Mg2Ta5Rh6N4 in P-3m1 by ML-r2SCAN => G 100 GPa
WRh3 on Ge(110) by ML-r2SCAN => interface energy per unit area 0.3 J/m²